Values estimated by a neural network for real and hypothetical materials (not simulated directly)

Crystal; Space group; Functional; Remark; Maximum zone-center phonon frequency (no LO-TO splitting) [cm⁻¹]
NiB2S4; I-42d; ML-r2SCAN; without LO-TO splitting; 757